# Neural-network predictions for known or invented materials

ML-r²SCAN+rVV10 run on monoclinic Pu2NpRb2S6 [C2/m] (remark: without LO-TO splitting) finished: highest zone-center phonon = 284 cm-1
ML-r²SCAN with HSE06 band edges run on CuAl2/N-terminated diamond(100) (remark: this method failed a lab check) finished: electron barrier = 3.27 eV